Hf₂ZrHAg₂Ga₃ [Amm2, #38] was studied in ML-DFT-r2SCAN, where its elastic constant (C33) equals 206 GPa.

Within ML-DFT-r2SCAN, Rb₃La₃Zr₂F₁₆ [Amm2, #38] is found to have an electron mass (along c) of 11.6 m_e.